* Ni0.53Y0.47 glass: ML-r2SCAN (remark: a learned potential made the glass; the modulus is about 15% above a fully relaxed glass's) Young's modulus 54 GPa